Cu$_{3}$Au(111)/NaCl(110) interface; ML-r²SCAN+rVV10 with HSE06 band edges; n-type Schottky barrier height 2.9 eV
V(110)/PbO(001) interface; ML-r²SCAN+rVV10 with HSE06 band edges; n-type Schottky barrier height 0.5 eV
TiAl(101)/tetragonal zirconia-type HfO$_{2}$(101) interface; ML-r²SCAN+rVV10 with HSE06 band edges; n-type Schottky barrier height 1.8 eV
Pb(001)/SnO$_{2}$(110) interface; ML-r²SCAN+rVV10 with HSE06 band edges; n-type Schottky barrier height -0.5 eV
Bi(0001)/Li-ended LiAlO$_{2}$(101) interface; ML-r²SCAN+rVV10 with HSE06 band edges; n-type Schottky barrier height 3.4 eV
Os(0001)/Li$_{3}$PO$_{4}$(010) interface; ML-r²SCAN+rVV10 with HSE06 band edges; n-type Schottky barrier height 4.3 eV
Ni(001)/YTaO$_{4}$(−111) interface; ML-r²SCAN+rVV10 with HSE06 band edges; n-type Schottky barrier height 1.9 eV
Cu$_{3}$Au(111)/LaGaO$_{3}$(120) interface; ML-r²SCAN+rVV10 with HSE06 band edges; n-type Schottky barrier height 2.6 eV
TiN(001)/tetragonal zirconia-type HfO$_{2}$(101) interface; ML-r²SCAN+rVV10 with HSE06 band edges; n-type Schottky barrier height 1.6 eV
Os(0001)/MgF$_{2}$(100) interface; ML-r²SCAN+rVV10 with HSE06 band edges; n-type Schottky barrier height 3.2 eV
Pt(111) on ZrSiO4(100) (zircon structure); ML-r²SCAN+rVV10 with HSE06 band edges; n-type Schottky barrier height 2.8 eV
Pd(001)/K-ended KMgF$_{3}$(001) interface; ML-r²SCAN+rVV10 with HSE06 band edges; n-type Schottky barrier height 5.7 eV
W(110)/KCl(001) interface; ML-r²SCAN+rVV10 with HSE06 band edges; n-type Schottky barrier height 2.5 eV
Ba(110)/NaCl(001) interface; ML-r²SCAN+rVV10 with HSE06 band edges; n-type Schottky barrier height 0.9 eV
Cu$_{3}$Au(111)/NaCl(001) interface; ML-r²SCAN+rVV10 with HSE06 band edges; n-type Schottky barrier height 3.2 eV
Os(0001)/BaWO$_{4}$(001) interface; ML-r²SCAN+rVV10 with HSE06 band edges; n-type Schottky barrier height 2.2 eV
Li(110)/Mg$_{2}$SiO$_{4}$(100) interface; ML-r²SCAN+rVV10 with HSE06 band edges; n-type Schottky barrier height 1.6 eV
In(101) on Ga2O3(100) (β-gallia structure); ML-r²SCAN+rVV10 with HSE06 band edges; n-type Schottky barrier height 0.3 eV
Sn(100)/CaF$_{2}$(111) interface; ML-r²SCAN+rVV10 with HSE06 band edges; n-type Schottky barrier height 3.9 eV
Pt$_{3}$Sn(111)/ZrSiO$_{4}$(101) interface; ML-r²SCAN+rVV10 with HSE06 band edges; n-type Schottky barrier height 3.5 eV
Ce(111)/LiAlO$_{2}$(100) interface; ML-r²SCAN+rVV10 with HSE06 band edges; n-type Schottky barrier height 1.4 eV
Bi(0001) on LaAlO3(10−14) (rhombohedral perovskite structure); ML-r²SCAN+rVV10 with HSE06 band edges; n-type Schottky barrier height 1.8 eV
CuZn(110) on C(001) (diamond structure); ML-r²SCAN+rVV10 with HSE06 band edges; n-type Schottky barrier height 4.5 eV
Ag(111)/NaTaO$_{3}$(001) interface; ML-r²SCAN+rVV10 with HSE06 band edges; n-type Schottky barrier height 0.3 eV